ML-DFT (r2SCAN) predicts that the interchange of one Rh atom and one Nb atom in RhCo2Nb (P4/mmm) (charge: 0) has a defect formation energy E_form of a closely spaced antisite pair of 1.6 eV.
ML-r²SCAN+U gives O and Mo on each other's sites in MoO2 (P42/mnm) (charge: 0) a defect formation energy E_form of a closely spaced antisite pair of 11.1 eV.